# Values estimated by a neural network for known or invented materials (not calculations)

ML-r²SCAN run on YZn12 on ZnO(0001) finished: areal energy density of the interface = -0.2 J/m²
ML-r²SCAN run on TiSb2/3C-SiC(001) Schottky junction finished: areal energy density of the interface = 2.0 J/m²
ML-r²SCAN run on In/Cd2SeTe(001) Schottky junction finished: areal energy density of the interface = 0.0 J/m²
ML-r²SCAN run on ZrZn2/H-terminated diamond(001) Schottky junction finished: areal energy density of the interface = 1.6 J/m²
ML-r²SCAN run on Ta/In2AsP(110) Schottky junction finished: areal energy density of the interface = -0.2 J/m²
ML-r²SCAN run on MgAu on Si(001) finished: areal energy density of the interface = 1.0 J/m²
ML-r²SCAN run on Gd5Si3 on 4H-SiC(000-1) finished: areal energy density of the interface = 1.6 J/m²
ML-r²SCAN run on Hf2Si/AlSb(110) Schottky junction finished: areal energy density of the interface = 1.1 J/m²